Estimates from a network trained on simulations (not calculations)

Ca6Pb2NCl in No. 225, substitutional S impurity at the Cl site
functional: an ML model of the study of a defect (r2SCAN+rVV10, against HSE06's band edges, with one trapped carrier's self-interaction removed)
remark: further charges may be stable
defect's formation energy in mid-gap, under the growth that favours it: 0.22 eV

CdZnTe2 in I-42d, Sn on Te's site, in the growth that favours it most
functional: ML-r2SCAN+rVV10 with HSE06 band edges
remark: further charges may be stable
formation energy with Fermi level in mid gap: 1.83 eV

BiAlSe3 in No. 161, substitutional Sn impurity at the Bi site, in the growth that favours it most
functional: ML-r2SCAN with HSE06 band edges
remark: further charges may be stable
formation energy with Fermi level in mid gap: 0.23 eV

AgMg2InS4 in I-42m, Sn on In's site, in the growth that favours it most
functional: ML-r2SCAN with HSE06 band edges
remark: further charges may be stable
formation energy with Fermi level in mid gap: 0.37 eV

Ag2InGaS4 in No. 82, substitutional Sn impurity at the In site, in the growth that favours it most
functional: ML-r2SCAN with HSE06 band edges
remark: further charges may be stable
formation energy with Fermi level in mid gap: 0.27 eV

CsGdMnS3 in Cmcm, Cs on Mn's site, in the growth that favours it most
functional: ML-r2SCAN+rVV10 with HSE06 band edges
remark: further charges may be stable
formation energy with Fermi level in mid gap: 2.40 eV

Cs2W4O13 in No. 2, missing O atom
functional: an ML model of the study of a defect (r2SCAN+rVV10, against HSE06's band edges, with one trapped carrier's self-interaction removed)
remark: further charges may be stable
defect's formation energy in mid-gap, under the growth that favours it: -0.91 eV

La2Ni2GeO7 in P-421m, interstitial Cu
functional: an ML model of the study of a defect (r2SCAN, against HSE06's band edges)
remark: further charges may be stable
defect's formation energy in mid-gap, under the growth that favours it: 1.99 eV

CeO2 in No. 225, substitutional N impurity at the O site, in the growth that favours it most
functional: ML-r2SCAN with HSE06 band edges
remark: further charges may be stable
formation energy with Fermi level in mid gap: 2.93 eV

BiGaS3 in No. 62, antisite Ga on the Bi sublattice, in the growth that favours it most
functional: ML-r2SCAN+rVV10 with HSE06 band edges
remark: further charges may be stable
formation energy with Fermi level in mid gap: 1.00 eV

Sr3Sc2O6 in No. 139, substitutional N impurity at the O site, in the growth that favours it most
functional: ML-r2SCAN with HSE06 band edges
remark: further charges may be stable
formation energy with Fermi level in mid gap: 1.60 eV

Rb3AgMo2O8 in P21/m, N on O's site, in the growth that favours it most
functional: ML-r2SCAN with HSE06 band edges
remark: further charges may be stable
formation energy with Fermi level in mid gap: 3.52 eV

SmPoI in Pmmn, interstitial H
functional: an ML model of the study of a defect (r2SCAN+rVV10, against HSE06's band edges)
remark: further charges may be stable
defect's formation energy in mid-gap, under the growth that favours it: 1.48 eV

Th2Se5 in No. 60, substitutional N impurity at the Se site, in the growth that favours it most
functional: ML-r2SCAN with HSE06 band edges
remark: further charges may be stable
formation energy with Fermi level in mid gap: 2.48 eV

LaCu2AlS4 in No. 23, missing Cu atom, in the growth that favours it most
functional: ML-r2SCAN with HSE06 band edges
remark: further charges may be stable
formation energy with Fermi level in mid gap: -0.55 eV

Mg2SbN3 in No. 36, H at an interstitial site, in the growth that favours it most
functional: ML-r2SCAN with HSE06 band edges
remark: further charges may be stable
formation energy with Fermi level in mid gap: 0.44 eV

InSb in No. 186, substitutional Ni impurity at the In site
functional: an ML model of the study of a defect (r2SCAN+rVV10, against HSE06's band edges)
remark: further charges may be stable
defect's formation energy in mid-gap, under the growth that favours it: 1.68 eV

Al2S3 in No. 9, Al self-interstitial, in the growth that favours it most
functional: ML-r2SCAN with HSE06 band edges
remark: further charges may be stable
formation energy with Fermi level in mid gap: 2.23 eV

MgZnSe2 in Pmn21, Li on Zn's site, in the growth that favours it most
functional: ML-r2SCAN+rVV10 with HSE06 band edges
remark: further charges may be stable
formation energy with Fermi level in mid gap: 0.03 eV

BiAuP2S6 in No. 146, missing S atom, in the growth that favours it most
functional: ML-r2SCAN+rVV10 with HSE06 band edges
remark: further charges may be stable
formation energy with Fermi level in mid gap: 0.89 eV

InGa7O12 in P-1, F on O's site
functional: an ML model of the study of a defect (r2SCAN, against HSE06's band edges)
remark: further charges may be stable
defect's formation energy in mid-gap, under the growth that favours it: -0.87 eV

Au3TaTe4 in No. 215, H at an interstitial site
functional: an ML model of the study of a defect (r2SCAN+rVV10, against HSE06's band edges)
remark: further charges may be stable
defect's formation energy in mid-gap, under the growth that favours it: 1.39 eV

Ag9Sb7Se2S12 in No. 8, antisite Sb on the S sublattice, in the growth that favours it most
functional: ML-r2SCAN with HSE06 band edges
remark: further charges may be stable
formation energy with Fermi level in mid gap: 1.07 eV

ZrO2 in No. 61, missing O atom, in the growth that favours it most
functional: ML-r2SCAN with HSE06 band edges
remark: further charges may be stable
formation energy with Fermi level in mid gap: -1.22 eV

Li2ZrGe3N6 in Immm, interstitial Ge, in the growth that favours it most
functional: ML-r2SCAN with HSE06 band edges
remark: further charges may be stable
formation energy with Fermi level in mid gap: 3.27 eV

Ba6Nb2Te4O7 in No. 2, substitutional Br impurity at the Te site, in the growth that favours it most
functional: ML-r2SCAN with HSE06 band edges
remark: further charges may be stable
formation energy with Fermi level in mid gap: -0.11 eV

RbYS2 in No. 166, substitutional Cl impurity at the S site, in the growth that favours it most
functional: ML-r2SCAN+rVV10 with HSE06 band edges
remark: further charges may be stable
formation energy with Fermi level in mid gap: -0.47 eV

HgCdTe2 in No. 115, substitutional Ba impurity at the Hg site, in the growth that favours it most
functional: ML-r2SCAN+rVV10 with HSE06 band edges
remark: further charges may be stable
formation energy with Fermi level in mid gap: 1.49 eV

HfZrO4 in No. 115, H at an interstitial site
functional: an ML model of the study of a defect (r2SCAN, against HSE06's band edges)
remark: further charges may be stable
defect's formation energy in mid-gap, under the growth that favours it: 1.19 eV

U2TeSN8 in No. 8, substitutional Nb impurity at the U site, in the growth that favours it most
functional: ML-r2SCAN with HSE06 band edges
remark: further charges may be stable
formation energy with Fermi level in mid gap: 1.67 eV

BeP2 in No. 88, substitutional O impurity at the P site, in the growth that favours it most
functional: ML-r2SCAN with HSE06 band edges
remark: further charges may be stable
formation energy with Fermi level in mid gap: 3.46 eV

InAlN2 in Pna21, Cd on In's site
functional: an ML model of the study of a defect (r2SCAN, against HSE06's band edges, with one trapped carrier's self-interaction removed)
remark: further charges may be stable
defect's formation energy in mid-gap, under the growth that favours it: 1.84 eV